ML-r2SCAN predicts that Cu<sub>5</sub>Sn<sub>3</sub> intermetallic [C2/c] has a Debye temp. (from avg. phonon frequency) of 245 K.
ML-r2SCAN gives the gadolinium aluminum oxide Gd<sub>6</sub>Al<sub>2</sub>O [Fm-3m] a Debye temp. (from avg. phonon frequency) of 263 K.
ML-r2SCAN gives BaReO4 [I41/a] a Debye temp. (from avg. phonon frequency) of 618 K.
ML-r2SCAN predicts that K<sub>6</sub>GeO<sub>8</sub>Se [I4<sub>1</sub>/amd] has a Debye temp. (from avg. phonon frequency) of 541 K.
ML-r2SCAN predicts that Lu<sub>2</sub>Ge<sub>2</sub>O<sub>7</sub> [Fd-3m] has a Debye temp. (from avg. phonon frequency) of 738 K.
ML-r2SCAN predicts that the silver zinc sulfide AgZn<sub>2</sub>S<sub>3</sub> [P-3m1] has a Debye temp. (from avg. phonon frequency) of 332 K.
ML-r2SCAN predicts that the sodium copper thulium selenide Na<sub>2</sub>CuTmSe<sub>3</sub> [P2<sub>1</sub>/c] has a Debye temp. (from avg. phonon frequency) of 250 K.
ML-r2SCAN gives BaMg2Si2 [I4/mmm] a Debye temp. (from avg. phonon frequency) of 378 K.
ML-r2SCAN+rVV10 predicts that GaSiTi<sub>2</sub> [R3m] has a Debye temp. (from avg. phonon frequency) of 459 K.
ML-r2SCAN gives Na4Cd2Cu8GeS9 [Ibam] a Debye temp. (from avg. phonon frequency) of 318 K.
ML-r2SCAN predicts that FeSiGe<sub>4</sub>Ru<sub>3</sub> [P1] has a Debye temp. (from avg. phonon frequency) of 395 K.
ML-r2SCAN gives AlF3 [P63/m] a Debye temp. (from avg. phonon frequency) of 740 K.
ML-r2SCAN gives C<sub>28</sub>H<sub>32</sub>Br<sub>2</sub>CuN<sub>8</sub>O<sub>2</sub> [P-1] a Debye temp. (from avg. phonon frequency) of 2153 K.
ML-r2SCAN+U predicts that Mo<sub>4</sub>Cr<sub>3</sub>SO<sub>20</sub> [Pbca] has a Debye temp. (from avg. phonon frequency) of 826 K.
ML-r2SCAN+rVV10 gives CH<sub>6</sub>O<sub>2</sub> [P2<sub>1</sub>/c] a Debye temp. (from avg. phonon frequency) of 2153 K.
ML-r2SCAN gives Si<sub>2</sub>B<sub>12</sub>C<sub>3</sub> [P2<sub>1</sub>/m] a Debye temp. (from avg. phonon frequency) of 1340 K.